Estimates for ideal, clean interfaces

{"formula": "MoC (10-10) [P-6m2]/Li2Te (110) [Fm-3m] junction", "xc": "ML-r2SCAN+rVV10", "remark": "this method failed a lab check: work of separation", "work of separation [J/m²]": 0.89}
{"formula": "Na(110) on PdCoO2(01−11) (delafossite structure)", "xc": "ML-r2SCAN+rVV10", "remark": "this method has passed no lab check, and failed one on pairs that react", "work of separation [J/m²]": 1.86}
{"formula": "Pnma LaYO3(100) on Pbam Bi2Al4O9(100)", "xc": "ML-r2SCAN+rVV10", "work of separation [J/m²]": 0.47}
{"formula": "Fd-3m LaNi2(100) on Pnma SrCO3(101)", "xc": "ML-r2SCAN+rVV10", "remark": "this method failed a lab check: work of separation", "work of separation [J/m²]": 1.15}